Surrogate-model predictions

| Formula | Theory | Work of separation (WoS) [J/m²] |
|---|---|---|
| hexagonal Pt$_{2}$Ge(10$\bar{1}$0)/cubic HoS(100) interface | estimated r2SCAN+rVV10 | 2.15 |
| rhombohedral MoB$_{2}$(10$\bar{1}$4)/cubic Nb$_{3}$Te(100) interface | estimated r2SCAN+rVV10 | 3.51 |
| hexagonal ScB$_{2}$(0001)/rhombohedral B$_{13}$C$_{2}$(0001) interface | estimated r2SCAN+rVV10 | 4.61 |
| rhombohedral PtCoO$_{2}$(0001)/orthorhombic Zr$_{3}$AlN(001) interface | estimated r2SCAN+rVV10 | 6.25 |